Output of a DFT surrogate for known or invented materials (not first-principles results):

Crystal	Space group	Method	Lowest plasmon [eV]
HfZrCSe	#187	ML-DFT (r2SCAN)	21
La2Pt4Sn3Bi	#115	ML-DFT (r2SCAN)	13
Ba2CuSe	#63	ML-r2SCAN+rVV10	8
LaMgYb2Zn2	P-3m1	ML-DFT (r2SCAN)	11
Zn2Pd	#139	ML-DFT (r2SCAN)	12
Ba3LiY5In2Sb10	P4/mmm	ML-r2SCAN+rVV10	13
Hf2RuTe2	I4/mmm	ML-DFT (r2SCAN)	18
La12Y8Nb4Ge6N5	I4/mmm	ML-r2SCAN+rVV10	13
Sc2Au2In3Ge	#8	ML-DFT (r2SCAN)	13
SrZrAl2	#47	ML-DFT (r2SCAN)	13
CaIr2Si2	#139	ML-DFT (r2SCAN)	17
ZrGe2Sn	#166	ML-DFT (r2SCAN)	16
Ba6Ag2Zn	Fmmm	ML-r2SCAN+rVV10	7
La4W3	#160	ML-DFT (r2SCAN)	12
LaPt3PdB	#191	ML-DFT (r2SCAN)	12
Mg2RhAg4Ti2	#139	ML-DFT (r2SCAN)	11
PtIn3Al3Sb2	#189	ML-DFT (r2SCAN)	14
ScSn3PtW	#139	ML-DFT (r2SCAN)	15
Rh4CuZn3	#139	ML-DFT (r2SCAN)	18
Sr4Zn3	#166	ML-DFT (r2SCAN)	9
Ca2Pd3Mg	P63/mmc	ML-DFT (r2SCAN)	8
CaTi8Se16	P-3m1	ML-r2SCAN+rVV10	6
InCrNi6	P4/mmm	ML-DFT (r2SCAN)	12
Sc3Ag2Al	#65	ML-DFT (r2SCAN)	12